Estimates from a network trained on simulations for real and hypothetical materials (not simulated directly).

Within ML-HSE06, Mg2Si2AsP3 in C2 is found to have a high-frequency dielectric constant of 7.80.

Within ML-HSE06, Ba2Cd2Ge3O10 in P63mc is found to have a high-frequency dielectric constant of 3.43.

Rb2HfF6 (rubidium hexafluorohafnate(IV)) in P-62m was studied in ML-HSE06, where its high-frequency dielectric constant equals 2.17.

Tl2CaF8 in C2/m was studied in ML-HSE06, where its high-frequency dielectric constant equals 2.52.

Within ML-r2SCAN and r2SCAN+rVV10, BaZnSn2F8 in P-1 is found to have a high-frequency dielectric constant of 3.01.

V4Mo2Pd3F36 in P43212 was studied in ML-r2SCAN and HSE06, where its high-frequency dielectric constant equals 2.66.

Within ML-r²SCAN, In2As2O7 in P21 is found to have an electronic part of the relative permittivity at the r²SCAN level of 3.68.

CsTmO2 in P63/mmc was studied in ML-r²SCAN, where its electronic part of the relative permittivity at the r²SCAN level equals 3.89.

C6H4ClIO in P21/c was studied in ML-r²SCAN, where its electronic part of the relative permittivity at the r²SCAN level equals 3.24.

Within ML-HSE06, Sr2LaTa3O11 in Immm is found to have a high-frequency dielectric constant of 4.04.

Within ML-HSE06, BaMgF4 in Cmc21 is found to have a high-frequency dielectric constant of 2.18.

Within ML-r²SCAN, CaTa2O6 (calcium metatantalate) in P-31m is found to have an electronic part of the relative permittivity at the r²SCAN level of 3.92.

Within ML-HSE06, CoGeS3 in Cc is found to have a high-frequency dielectric constant of 6.03.

MgSbGaO5 in Cm was studied in ML-r²SCAN, where its high-frequency dielectric constant equals 3.51.

Within ML-r²SCAN, Cs2YMoAsO9 in P1 is found to have an electronic part of the relative permittivity at the r²SCAN level of 2.92.

Ga2Mo3H2O10 in P1 was studied in ML-HSE06, where its high-frequency dielectric constant equals 5.10.

SrPtO3 in P21/c was studied in ML-r²SCAN, where its electronic part of the relative permittivity at the r²SCAN level equals 6.17.

Within ML-r²SCAN, YAsO4 (yttrium orthoarsenate) in P21/c is found to have a high-frequency dielectric constant of 3.51.

BaAg2SiTe4 in P1 was studied in ML-r²SCAN, where its high-frequency dielectric constant equals 8.5.

Within ML-r²SCAN, LuGaO3 in C2/c is found to have a high-frequency dielectric constant of 3.67.

Bi4O4Se3 in P4/mmm was studied in ML-r²SCAN, where its electronic part of the relative permittivity at the r²SCAN level equals 12.3.

Within ML-PBE0, Hf7ZrTi7CO32 in Cmmm is found to have a high-frequency dielectric constant of 4.72.

Within ML-HSE06, K3InV2O8 in P-3m1 is found to have a high-frequency dielectric constant of 3.08.

Within ML-r2SCANh, ScSb3O6 in R-3c is found to have a high-frequency dielectric constant of 4.47.

In3AsTe3 in Pmm2 was studied in ML-HSE06, where its high-frequency dielectric constant equals 9.4.

Within ML-HSE06, on the structure from r2SCAN+rVV10, Li4InAuSe4S2 in R-3m is found to have an electronic contribution to the relative permittivity at the HSE06 level of 7.12.

Within ML-HSE06, K2AgYCl6 in P21/c is found to have a high-frequency dielectric constant of 2.81.

YAlCo4TeO11 in C2/c was studied in ML-r2SCAN+U and HSE06, where its high-frequency dielectric constant equals 4.35.

Within ML-r2SCAN and r2SCAN+rVV10, As2O5 (arsenic anhydride) in Pmmn is found to have a high-frequency dielectric constant of 3.45.

Within ML-r²SCAN, Mo2O3(PO4)2 in Pnma is found to have a high-frequency dielectric constant of 3.33.

Sc2AlCu6As3P12 in P21/c was studied in ML-r2SCAN and r2SCAN+rVV10, where its high-frequency dielectric constant equals 15.4.

Within ML-r²SCAN, Mg3Cd2As2Se2 in Pnnm is found to have an electronic part of the relative permittivity at the r²SCAN level of 7.52.